These calculated values have been blurred a little, so none is exact

wurtzite GaN (P63mc), C on N's site next to C on N's site by approximate HSE -> transition level below conduction band (-1/-2) 1.44 eV
wurtzite aluminum nitride (P63mc), V_Al–S_N center by approximate HSE (remark: S_N–v_Al can rearrange into a lower defect) -> transition level below conduction band (+1/0) 3.59 eV
monoclinic zirconia (P21/c), Mg_Zr by approximate HSE (remark: the host may rearrange around Mg_Zr(+1)) -> transition level below conduction band (+1/0) 4.58 eV
3C-silicon carbide (F-43m), B_C–B_C center by approximate HSE -> transition level below conduction band (+1/0) 1.74 eV